Machine-learning estimates, not calculations

| compound | system | functional | equilibrium binding energy at the conduction band's bottom [eV] |
|---|---|---|---|
| germanium | complex of substitutional Be on the Ge sublattice and substitutional In on the Ge sublattice | estimated HSE06 | -0.71 |